Surrogate-model predictions

ML-predicted r2SCAN meta-GGA run on monoclinic Al2O3 (C2/m), Ge interstitial migration, θ-phase, doubly negative finished: migration barrier = 0.7 eV
ML-predicted HSE06 hybrid DFT run on GaP, defect pair of an In-on-Ga substitution and an In-on-Ga substitution finished: association energy for In_Ga^0 + In_Ga^0 -> (In_Ga–In_Ga)^0 (isolated defects minus complex) = 0 eV
ML-HSE06 hybrid DFT run on low quartz (SiO2), defect pair of a C-on-O substitution and a Sb-on-Si substitution finished: association energy for neutral defects (isolated defects minus complex) = 3.06 eV
estimated HSE06 hybrid DFT run on GaN, defect pair of a Re-on-Ga substitution and a Se-on-N substitution finished: association energy for Re_Ga^- + Se_N^+ -> (Re_Ga–Se_N)^0 (isolated defects minus complex) = 1.03 eV
ML-estimated HSE06 hybrid DFT run on monoclinic HfO2 (P2_1/c), defect pair of a Ta-on-Hf substitution and a K interstitial defect finished: association energy for neutral defects (isolated defects minus complex) = 0.94 eV
ML-estimated HSE06 hybrid DFT run on cubic Y2O3 (Ia-3), La on Y's site next to Ti on Y's site finished: association energy for La_Y^0 + Ti_Y^+ -> (La_Y–Ti_Y)^+ (isolated defects minus complex) = 0.21 eV
ML-estimated HSE06 hybrid DFT run on GaAs, defect pair of a La-on-Ga substitution and a Si-on-As substitution (remark: shallow levels aren't counted) finished: transition level ε(0/-) measured from the VBM = 0.25 eV
ML-r2SCAN meta-GGA run on LaAlO3 (R-3c), Cl migration by the interstitial mechanism, rhombohedral, charge +3 finished: migration barrier = 1.97 eV
ML-estimated HSE06 hybrid DFT run on zinc-blende InP (F-43m), La on In's site next to P on In's site finished: association energy for La_In^0 + P_In^+ -> (La_In–P_In)^+ (isolated defects minus complex) = 0.29 eV
ML-HSE06 hybrid DFT run on BeO (P63mc), Fe migration by the interstitial mechanism, wurtzite, charge +3 finished: migration barrier = 1.87 eV
ML-HSE06 hybrid DFT run on MgO, Mg-vacancy-assisted migration of Mg-site Fe, singly positive finished: migration barrier = 2.82 eV
surrogate HSE06 hybrid DFT run on diamond cubic Si (Fd-3m), Sn on Si's site next to interstitial vanadium (V, which isn't a vacancy) finished: association energy for Fermi energy at mid-gap (isolated defects minus complex) = 0.17 eV